Surrogate-model predictions

formula; symmetry; case; method; remark; result
4H-SiC; P63mc; B on C's site next to interstitial Cl; ML-estimated HSE06; -; binding energy (positive if they attract) (Fermi level at the conduction band's bottom) 0.01 eV
diamond cubic elemental silicon; Fd3̄m; N-Cr pair (N_Si–Crᵢ); ML-predicted HSE06; -; binding energy (positive if they attract) (between neutral defects) 2.1 eV
beta-gallia; C2/m; Zn-Mn pair (Zn_Ga–Mnᵢ); ML-HSE06; shallow levels aren't counted; transition level above valence band (+1/0) 3.15 eV
wurtzite AlN; P63mc; vacancy of N next to interstitial C; surrogate HSE06; shallow levels aren't counted; transition level above valence band (-1/-2) 5.24 eV
rhombohedral lanthanum aluminum oxide; -; vanadium diffusing interstitially, +5 charge state; ML-predicted r²SCAN; -; migration barrier 2.67 eV
Ir; Fm-3m; Te migration by the vacancy mechanism, fcc, on Ir's site, paired with a vacancy of Ir; ML-predicted r²SCAN; -; migration barrier 2.43 eV
In2O3; Ia-3; Ni migration by the interstitial mechanism, bixbyite, charge +1; surrogate r²SCAN; -; migration barrier 0.66 eV
monoclinic zirconium oxide; P2₁/c; Mg-S pair (Mg_Zr–S_O); estimated HSE06; shallow levels aren't counted; transition level below conduction band (+4/+2) 3.68 eV
baddeleyite-type hafnium dioxide; -; Be-Mg pair (Be_Hf–Mg_Hf); ML-estimated HSE06; -; binding energy (positive if they attract) (Be_Hf(-1) + Mg_Hf(0) → Be_Hf–Mg_Hf(-1)) 1.45 eV
wurtzite gallium mononitride; P6₃mc; P-C pair (P_N–Cᵢ); estimated HSE06; shallow levels aren't counted; transition level above valence band (+3/+2) 0.25 eV
hexagonal La2O3; P-3m1; Si on O's site next to interstitial Na; ML-predicted HSE06; -; binding energy (positive if they attract) (Fermi level at the conduction band's bottom) 0.36 eV
zinc-blende gallium monoarsenide; -; Hf diffusing interstitially, +4 charge state; ML-estimated HSE06; -; migration barrier 2.39 eV
cubic boron nitride; -; Na-Sc pair (Na_B–Sc_B); estimated HSE06; -; binding energy (positive if they attract) (Na_B(0) + Sc_B(0) → Na_B–Sc_B(0)) 1.11 eV
ordered Hf₀.₅Zr₀.₅O₂; Pc; B-Ca pair (B_Hf–Ca_Zr), an ordered alloy; surrogate HSE06; -; binding energy (positive if they attract) (B_Hf(-1) + Ca_Zr(-2) → B_Hf–Ca_Zr(-3)) 0.25 eV
rutile germanium oxide; P4₂/mnm; C-N pair (Cᵢ–Nᵢ); surrogate HSE06; shallow levels aren't counted; transition level above valence band (+3/+1) 1.6 eV
2H-MoS2; P63/mmc; Al on Mo's site next to a vacancy of S; surrogate HSE06; -; binding energy (positive if they attract) (between neutral defects) 0.59 eV
rutile tin(IV) oxide; -; Be-F pair (Be_Sn–F_O); ML-predicted HSE06; shallow levels aren't counted; transition level above valence band (0/-1) 1.05 eV
α-quartz SiO2; P3221; Fe on Si's site next to Hf on Si's site; estimated HSE06; -; binding energy (positive if they attract) (Fermi level at the conduction band's bottom) -0.02 eV
wurtzite ZnO; P63mc; Mg on Zn's site next to interstitial Ni; ML-estimated HSE06; -; binding energy (positive if they attract) (Mg_Zn(0) + Ni_i(+1) → Mg_Zn–Ni_i(+1)) 0.02 eV
cubic diamond (carbon); -; O-C pair (O_C–Cᵢ); surrogate HSE06; shallow levels aren't counted; transition level above valence band (+2/+1) 0.31 eV
fluorite-type calcium difluoride; -; Sn–vacancy pair moving on the Ca sublattice, -2 charge state; ML-estimated r²SCAN; -; migration barrier 1.97 eV
α-aluminium oxide; -; Cl-Sb pair (Cl_O–Sb_Al); estimated HSE06; -; binding energy (positive if they attract) (Cl_O(+1) + Sb_Al(+2) → Cl_O–Sb_Al(+3)) -0.72 eV